Estimated by a model fitted to DFT

Task: estimate the ML-predicted HSE06 result for S on the Si sublattice next to Ba at a site normally held by Si in diamond cubic Si (Fd-3m).
Answer: fixed-charge binding energy (q = 0) 2.74 eV

Q: What does ML-estimated HSE06 give for a single C atom replacing O in the first coordination shell of substitutional Lu on the Ge site in rutile GeO2 (P42/mnm) (remark: shallow levels aren't counted)?
A: The energy of the -1/-2 transition below the conduction band bottom is 0.71 eV.

Task: estimate the surrogate HSE result for a Nb-on-Zr substitution next to vanadium at an interstitial site in m-zirconium(IV) oxide (remark: shallow levels aren't counted).
Answer: transition level above valence band (+4/+3) 2.2 eV

Q: What does estimated HSE06 give for Zr on the Hf sublattice adjacent to the Fe_i defect in monoclinic HfO2 (P21/c)?
A: The energy lowering upon pairing, Zr_Hf(0) + Fe_i(+2) → Zr_Hf–Fe_i(+2) is 0.06 eV.

Q: What does ML-HSE06 give for a complex of Cu occupying one Hf site and one Ba atom in place of a host Si atom at nearest-neighbour separation in hafnon, HfSiO4?
A: The E_B (neutral) is 2.99 eV.

Task: estimate the ML-HSE06 result for an O vacancy beside substitutional Be on the Hf sublattice in HfZrO4 (Pc) (an ordered alloy) (remark: shallow levels aren't counted).
Answer: position of the -4/-5 level above the VBM 5.58 eV

Q: What does ML-estimated HSE06 give for the F_i-Li_i complex in wurtzite GaN?
A: The pair binding energy (F_i(-1) + Li_i(+1) → F_i–Li_i(0)) is 0.91 eV.

Task: estimate the ML-predicted HSE06 result for the C_S-Ni_i pair in zinc-blende ZnS (F-43m) (remark: shallow levels aren't counted).
Answer: +2/+1 transition level relative to the CBM (downward) 3.11 eV

Q: What does ML-estimated HSE06 give for the nearest-neighbour configuration of F at an interstitial site and substitutional Se on the O site in beta-Ga2O3?
A: The binding energy (positive if they attract) (Se_O(+2) + F_i(+1) → Se_O–F_i(+3)) is 2.04 eV.

Q: What does estimated HSE06 give for calcium at an aluminum site next to a Ga_O substitution in α-Al2O3?
A: The neutral-state association energy is 3.86 eV.

Q: What does ML-predicted r2SCAN give for migration of interstitial S in BeO (P63mc) (wurtzite, charge -2)?
A: The energy barrier for diffusion (excluding formation) is 1.27 eV.

Q: What does estimated r2SCAN give for Au substituting Si and migrating via a Si vacancy in charge state +1 in SiC (4H)?
A: The long-range migration barrier is 4.22 eV.

Q: What does ML-predicted HSE06 give for the Hf_Mo-N_S complex in bulk 2H-MoS2 (remark: shallow levels aren't counted)?
A: The CBM-referenced depth of ε(0/-1) is 1.34 eV.

Q: What does ML-HSE06 give for the Si_La-N_i complex in hexagonal La2O3 (P-3m1) (remark: shallow levels aren't counted)?
A: The 0/-2 ionization level above the VBM is 4.64 eV.

Q: What does surrogate r2SCAN give for Al on interstitial sites in the +3 charge state in InP (zinc-blende)?
A: The migration barrier is 1.46 eV.

Task: estimate the ML-estimated r2SCAN result for Ta(i)^+4 in GaP (F-43m) (zinc-blende).
Answer: hopping barrier for long-range diffusion 2 eV